Machine-learning estimates for real and hypothetical materials

According to ML-DFT (r2SCAN), Co25 Cu3 Ni1 Pt5(12-30) [P-6, no. 174] has a specific surface energy of 2.18 J m⁻².

At the ML-r²SCAN+U+rVV10 level, Cu6 O5 Rb4 [I4/m, no. 87] shows an incompressibility of 28.8 GPa.

At the ML-r²SCAN+rVV10 level, a film of TiO₂(112) (I4₁/amd) on PbTe(100) (Fm-3m) (remark: this method failed a lab check) shows a work per unit area to separate the interface into two free surfaces of 0.33 J m⁻².

At the ML-DFT (r2SCAN) level, tin in silver at 400 K shows a free energy change per solute atom on segregation from the bulk to grain boundaries of -0.17 eV.

At the ML-r²SCAN+rVV10 on a learned potential's paths level, Se vacancy diffusion in Hf1 Se4 Zr2 [C2/m, no. 12] (path: the easiest) shows a diffusion energy barrier of 1.95 eV.

According to ML-r²SCAN+rVV10, Be1 In1 Rb1 Se6 Te1 [C2, no. 5] has an incompressibility of 19.4 GPa.

At the ML-r²SCAN+rVV10 with HSE06 band edges level, a Bi₄Ge₃O₁₂(110) (I-43d)/SiO₂(01-11) (P3₂21) junction shows a valence band offset ΔEv (positive if lower in SiO₂) of 1.34 eV.

According to ML-r²SCAN+rVV10, Os(0001) on V-ended V3Si(001) (A15 structure) (remark: this method failed a lab check) has a reversible work per unit area to separate the interface into two free surfaces of 5.20 J m⁻².

At the ML-r²SCAN+rVV10 with HSE06 band edges level, a HfN(100) contact to monolayer PtS₂ (remark: this method failed a lab check) shows a Schottky barrier Φn of 1.04 eV.

According to ML-r²SCAN+rVV10, Ge1 Ti2(1 0 0) [Pnma, no. 62] has a work function Φ of 3.80 eV.

At the ML-DFT (r2SCAN) level, the Ga_Ag–Ag_Ga double antisite in Ag2 Ga1 Zr1 [Fm-3m, no. 225] (charge: 0) shows a defect formation energy E_form of a closely spaced antisite pair of 0.62 eV.

At the ML-DFT (r2SCAN) level, crystalline Fe3ZrN4 on amorphous HfO2 (remark: a learned potential made the glass; this method failed a lab check) shows an eWF of 4.00 eV.

At the ML-r²SCAN+rVV10 level, Ga5 O3 P3 [P2₁/c, no. 14] (temperature: 300) shows an isotopically pure average lattice thermal conductivity at 300 K (r2SCAN, BTE) of 8.3 W/m·K.

According to ML-r²SCAN+rVV10, the (111) surface of LaHf [Pm-3m] has a specific surface energy of 1.11 J m⁻².

According to ML-r²SCAN+rVV10 with HSE06 band edges, the NbRh₃(100) (Pm-3m)/KNdTe₂(10-14) (R-3m) interface (remark: this method failed a lab check; 4f levels left out) has a Schottky barrier Φn of 0.43 eV.

At the ML-DFT (r2SCAN) level, the (01-18) surface of Pt2Sn5 [R-3m] shows a specific surface energy of 0.54 J m⁻².

At the ML-DFT (r2SCAN) level, amorphous SiO2/HfO2 with an oxide layer of 75% Ag and 25% B (remark: a learned potential made the glass; this method failed a lab check; the HfO2 is largely crystalline) shows a threshold voltage shift of -0.871 V.

According to ML-DFT (r2SCAN), Ga1 P3 Sr3 [Cmce, no. 64] has a high-frequency dielectric constant ε∞ (r2SCAN) of 7.59.

At the ML-DFT (r2SCAN) level, Ag1 N2 Ta1(01-12) [R-3m, no. 166] shows a VBM depth below vacuum of 5.35 eV.

At the ML-DFT (r2SCAN) level, Al3 Pt1 Ti12(1 1 2) [P4/mmm, no. 123] shows an E_ads(O) from r2SCAN of -3.67 eV.

At the ML-r²SCAN+rVV10 level, Bi1 Cr1 P2 Se6 [C2, no. 5] shows a mh* of 1.26 mₑ.

At the ML-BEEF-vdW level, Hf2 Mg1 Rh4 Sn1 Zn4 [Pmmm, no. 47] shows an estimated Eg of 0.00 eV.

According to an ML model of the study of a defect (r²SCAN, against HSE06's band edges), F on O's site in CeHf3O8 [P1] (remark: further charges may be stable) has an E_f(defect) at EF = (EV + EC)/2 for the most favorable chemical potentials of -0.97 eV.

According to ML-DFT (r2SCAN), Ga3 Hf4 Mo2 Pd6 [P4/mmm, no. 123] has a plasma energy ħω_p of 3.55 eV.

At the ML-r²SCAN+rVV10 with HSE06 band edges level, P42/mnm CoF2(101) on Pnma BaCO3(100) shows a valence band offset ΔEv (positive if lower in BaCO₃) of 0.41 eV.

At the ML-DFT (r2SCAN) level, Ni1 Ru8 Zr3 [P-3, no. 147] shows a plasma energy ħω_p of 3.05 eV.

According to ML-DFT (r2SCAN), Co1 Rh1 Se2 Y7 [Pmma, no. 51] has a formation enthalpy of -0.92 eV atom⁻¹.

According to ML-DFT (r2SCAN), a-Al₂O₃ covered by Ta₃Pt (remark: a learned potential made the glass; this method failed a lab check) has an eWF of 3.99 eV.

According to ML-DFT (r2SCAN), Cr1 Ga6 Na2 Ni3 O16 [Pnma, no. 62] has a clamped-ion dielectric permittivity ε(∞) of 4.68.

According to ML-r²SCAN+rVV10 with HSE06 band edges, the SrSnO₃(001) (orthorhombic perovskite structure)/Pd(111) interface has a Schottky barrier Φn of 0.79 eV.

At the ML-DFT (r2SCAN) level, ScHf3Ir12 [P4/mmm] shows a G of 162 GPa.

At the ML-DFT (r2SCAN) level, Ga3 Mg1 Pd4 [R3, no. 146] shows a formation enthalpy of -0.67 eV atom⁻¹.